Estimates, from a fitted model

# ML-estimated thermal conductivity [W/(m K)]; ML-estimated Debye temperature [K]; ML-estimated formation enthalpy [eV per atom]
ZrScAs = 14.3, 340, -1.2
AgScTe$_2$ = 1.00, 180, -0.9
tetragonal KBiSeO [P4/nmm] = 0.92, 190, -1.1
aluminum monosulfide (AlS) = 11.6, 320, -1.2
Mo5PB1.4Pd0.6 = 14.8, 410, -0.35
CuAuS = 1.17, 170, -0.15
AgAlSeO = 1.08, 250, -1.4
Sc$_{1.36}$Yb$_{0.64}$Ge$_2$O$_7$ = 4.47, 500, -2.9